Machine-learning estimates, not calculations

| formula | method | ideal work of separation (W_sep) [J/m²] |
|---|---|---|
| tetragonal Ta₂Se(001) with a D8m W₅Si₃(100) overlayer | ML-predicted r2SCAN+rVV10 | 1.3 |